# ML estimates for real and hypothetical materials

compound; method; remark; electron barrier [eV]
PdGa on Cd2SeTe(110); ML-r2SCAN with HSE06 band edges; this method failed a lab check; 0.02
PtAl2/6H-SiC (0001) stack; ML-r2SCAN with HSE06 band edges; this method failed a lab check; 1.36
Re/CdTe (110) stack; ML-r2SCAN with HSE06 band edges; this method failed a lab check; -0.12
Ni/ZnO (000-1) stack; ML-r2SCAN with HSE06 band edges; this method failed a lab check; 0.02
ZrAg/AlN (10-10) stack; ML-r2SCAN with HSE06 band edges; this method failed a lab check; 2.41
NiB/BP (001) stack; ML-r2SCAN with HSE06 band edges; this method failed a lab check; 1.25
MgY/Ga2AsP (001) stack; ML-r2SCAN with HSE06 band edges; this method failed a lab check; 0.75
ReSi/InGaAs2 (110) stack; ML-r2SCAN with HSE06 band edges; this method failed a lab check; -0.16
NbCr2/InAlAs2 (110) stack; ML-r2SCAN with HSE06 band edges; this method failed a lab check; 0.45
ScSn2/GaSb (110) stack; ML-r2SCAN with HSE06 band edges; this method failed a lab check; 0.23
Ta2Ni/Cd2SeTe (110) stack; ML-r2SCAN with HSE06 band edges; this method failed a lab check; -0.29
ScNiSi/4H-SiC (0001) stack; ML-r2SCAN with HSE06 band edges; this method failed a lab check; 1.29
Cu3Se2/CdSe (000-1) stack; ML-r2SCAN with HSE06 band edges; this method failed a lab check; 0.45
ScIn3 on ZnS(001); ML-r2SCAN with HSE06 band edges; this method failed a lab check; 0.83
Y2In/AlAs (001) stack; ML-r2SCAN with HSE06 band edges; this method failed a lab check; 0.38
GdB2/GaSb (001) stack; ML-r2SCAN with HSE06 band edges; "this method failed a lab check; 4f levels left out"; 0.24
HfRh3/diamond (001) stack; ML-r2SCAN with HSE06 band edges; this method failed a lab check; 4.32
PdSb/InP (001) stack; ML-r2SCAN with HSE06 band edges; this method failed a lab check; 0.43
MoB/AlN (000-1) stack; ML-r2SCAN with HSE06 band edges; this method failed a lab check; 2.37
Nb3Ga2/c-BN (001) stack; ML-r2SCAN with HSE06 band edges; this method failed a lab check; 3.22
PdBi2/4H-SiC (0001) stack; ML-r2SCAN with HSE06 band edges; this method failed a lab check; 1.44
AgZn/6H-SiC (000-1) stack; ML-r2SCAN with HSE06 band edges; this method failed a lab check; 2.59
ErSb/AlGaN2 (10-10) stack; ML-r2SCAN with HSE06 band edges; "this method failed a lab check; 4f levels left out"; 1.72
Zr2Ga/Si (111) stack, with interfacial Sb; ML-r2SCAN with HSE06 band edges; this method failed a lab check; 0.31